Calculated results with some random noise added

approximate DFT-HSE06 gives vanadium (V, which isn't a vacancy) on Si's site in 3C-SiC in F-43m an ε(0/1-) − E_v of 2.28 eV.
approximate DFT-HSE06 gives the V_O–In_Hf center in m-HfO₂ an E_bind for In_Hf (q = -1) + V_O (q = -1) ⇌ (In_Hf-V_O) (q = -2) (energy released on pairing) of 1.02 eV.
approximate DFT-HSE06 gives a vacancy of N next to interstitial H in h-BN in P63/mmc an E_bind for n-type limit, E_F = E_c (energy released on pairing) of 0.58 eV.
approximate DFT-HSE06 predicts that the V_O–N_O center in tetragonal HfSiO₄ in I4₁/amd has an ε(1+/1-) − E_v of 3.94 eV.